Machine-learning estimates, not calculations

| compound | space group | system | functional | remark | result |
|---|---|---|---|---|---|
| bixbyite In2O3 | Ia-3 | C on the In sublattice with one Co atom in an interstitial position as its nearest neighbour | estimated HSE06 | shallow levels aren't counted | location of ε(+2/+1) above the valence band edge 2.38 eV |
| diamond (C) | - | Co_i interstitial beside a Be_C substitution | ML-HSE06 | - | binding energy (positive if they attract) (Fermi level at the conduction band's bottom) 1.99 eV |
| α-quartz SiO2 | - | substitutional Ga on the O sublattice beside an As atom occupying a Si site | estimated HSE06 | - | energy released by the reaction As_Si(+1) + Ga_O(-1) → As_Si–Ga_O(0) 3.87 eV |
| rhombohedral LaAlO3 | R-3c | 1NN complex of Sc at a site normally held by Al with N at a site normally held by O | ML-predicted HSE06 | - | charge-conserving binding energy for N_O(-1) + Sc_Al(0) → N_O–Sc_Al(-1) -0.04 eV |
| silicon | - | single Cr interstitial and one Te atom in place of a host Si atom on neighbouring sites | surrogate HSE06 | shallow levels aren't counted | ε(+1/0) referenced to the valence band edge 1.1 eV |
| Cu2O | Pn-3m | migration of interstitial N, cuprite, charge -1 | estimated r2SCAN | - | long-range migration barrier 0.9 eV |
| germanium | - | Ni(i) [+1] | ML-estimated r2SCAN | - | migration barrier 0.16 eV |
| CaF2 | Fm-3m | interstitial Zr diffusion, fluorite-type, charge +2 | surrogate r2SCAN | - | migration barrier 1.89 eV |
| YF3 | - | interstitial Co atoms with charge 0, orthorhombic | estimated HSE06 | - | long-range migration barrier 0.74 eV |
| zircon-type HfSiO4 | - | nearest-neighbor pair of a V_Si vacancy and Lu in place of one Hf atom | surrogate HSE06 | - | neutral complex dissociation energy 0.96 eV |
| wurtzite GaN | - | Ta_Ga-V_N pair | surrogate HSE06 | shallow levels aren't counted | energy of the +1/0 transition above the valence band top 2.43 eV |
| 4H-SiC | - | Be_Si-Cl_Si complex | ML-predicted HSE06 | - | binding energy (Fermi level at mid-gap) 2.01 eV |
| β-Ga2O3 | - | Mo on Ga's site next to Sn on Ga's site | estimated HSE06 | - | binding energy, neutral complex from neutral partners -0.03 eV |
| anatase TiO2 | - | Cu on Ti's site next to interstitial Fe | ML-predicted HSE06 | - | binding energy (attraction positive) for Cu_Ti(0) + Fe_i(+3) → Cu_Ti–Fe_i(+3) 0.74 eV |
| tetragonal SrTiO3 | I4/mcm | La_Sr substitution beside a B_Sr substitution | surrogate HSE06 | shallow levels aren't counted | E(+3/+2) − E_VBM 0.32 eV |
| α-quartz GeO2 | P3121 | Na interstitial next to substitutional Sc on the Ge site | ML-estimated HSE06 | shallow levels aren't counted | transition level below conduction band (+1/0) 4.41 eV |